A fitted model's guesses for materials that may not exist (not calculations)

Hg₀.₄₃₇₅Zn₀.₅₆₂₅S₀.₅Se₀.₅/SiGe (28.125% Ge) heterostructure, (001) orientation, at the in-plane lattice constant of Si by ML-HSE06 with spin–orbit coupling (remark: this method failed a lab check) => valence band offset of Hg₀.₄₃₇₅Zn₀.₅₆₂₅S₀.₅Se₀.₅ with respect to Si₀.₇₁₈₇₅Ge₀.₂₈₁₂₅ -0.50 eV
In₀.₅₆₂₅Al₀.₄₃₇₅As₀.₅Sb₀.₅/InAs heterostructure, (110) orientation, at the in-plane lattice constant of InSb by ML-HSE06 with spin–orbit coupling (remark: this method failed a lab check) => valence band offset of In₀.₅₆₂₅Al₀.₄₃₇₅As₀.₅Sb₀.₅ with respect to InAs 0.06 eV
InAlP (50% In)/AlAsSb (68.75% Sb) heterostructure, (001) orientation, at the in-plane lattice constant of GaAs by ML-HSE06 with spin–orbit coupling (remark: this method failed a lab check) => valence band offset of In₀.₅Al₀.₅P with respect to AlAs₀.₃₁₂₅Sb₀.₆₈₇₅ -1.24 eV
In₀.₅₆₂₅Ga₀.₄₃₇₅As₀.₈₇₅P₀.₁₂₅/InGaSb (25% In) heterostructure, (001) orientation, at the in-plane lattice constant of GaAs by ML-HSE06 with spin–orbit coupling (remark: this method failed a lab check) => valence band offset of In₀.₅₆₂₅Ga₀.₄₃₇₅As₀.₈₇₅P₀.₁₂₅ with respect to In₀.₂₅Ga₀.₇₅Sb -1.09 eV